{"compound": "Zr15Cr2In4H8F4", "space_group": "I4/mmm", "method": "ML-HSE06", "predicted bandgap energy [eV]": 0.00}
{"compound": "Sm3WCl3O6", "space_group": "P63/m", "system": "point defect v_O, at the allowed chemical potentials that minimize its formation energy", "method": "ML-r²SCAN with HSE06 band edges", "remark": "further charges may be stable", "energy of defect formation with the Fermi level at the gap centre [eV]": -0.34}
{"compound": "V6Pd5", "space_group": "C2/m", "method": "ML-r²SCAN", "bulk resistivity at room temperature [uOhm cm]": 93}
{"compound": "TmSm2SnRu", "space_group": "P4/mmm", "method": "ML-r²SCAN", "remark": "4f levels left out", "predicted bandgap energy [eV]": 0.00}
{"compound": "matlockite-structured BiOCl(001)/Pd(111) interface", "method": "ML-r²SCAN+rVV10", "remark": "this method failed a lab check", "work of interfacial separation per unit area [J/m^2]": 0.60}
{"compound": "1L phosphorene supported on graphite", "method": "ML-r²SCAN+rVV10", "unrelaxed interfacial cleavage energy [J/m^2]": 0.34}
{"compound": "CdS2", "space_group": "Pa-3", "system": "point defect N_S", "method": "ML-HSE06", "remark": "further charges may be stable", "acceptor level (0/−1) above E_v [eV]": 0.41}
{"compound": "AlAs–AlAs0.8125Sb0.1875 heterointerface on GaAs(001)", "method": "ML-HSE06 with spin–orbit coupling", "remark": "this method failed a lab check", "valence-band edge of AlAs above that of AlAs0.8125Sb0.1875 [eV]": -0.41}
{"compound": "cubic CaSe(100)/cubic Ti3InN(100)", "method": "ML-r²SCAN+rVV10", "remark": "this method failed a lab check", "interface separation energy [J/m^2]": 1.31}
{"compound": "strontium aluminate", "space_group": "P63", "system": "point defect La_Sr, at the allowed chemical potentials that minimize its formation energy", "method": "ML-r²SCAN with HSE06 band edges", "remark": "further charges may be stable", "energy of defect formation with the Fermi level at the gap centre [eV]": -1.23}
{"compound": "TaN-terminated ε-Fe2N-structured Ta2N(11−21)/Ti(0001) interface", "method": "ML-r²SCAN+rVV10", "remark": "this method failed a lab check", "work of interfacial separation per unit area [J/m^2]": 4.65}
{"compound": "Li12MgMn4O12", "space_group": "P21", "method": "ML-r²SCAN+U", "ΔE_f [eV/atom]": -2.12}
{"compound": "Tb4RhPt3Si3Sb", "space_group": "R3", "method": "ML-r²SCAN", "bulk modulus [GPa]": 122}
{"compound": "C4H14F5N2Sc", "space_group": "Ibam", "method": "ML-HSE06", "high-frequency relative permittivity": 2.21}
{"compound": "(110) PuCrFe5Si4 surface", "space_group": "P42/mnm", "method": "ML-RPBE", "DFT-RPBE adsorption energy E_ads of N [eV]": -1.08}
{"compound": "stack with a mixed oxide of barium (50%) and zirconium (50%) between amorphous SiO2 and amorphous HfO2 at a coverage of 10.9×10¹⁴ cations/cm²", "method": "ML-r²SCAN", "remark": "a learned potential made the glass; this method failed a lab check; the HfO2 is largely crystalline", "threshold voltage shift [V]": -0.860}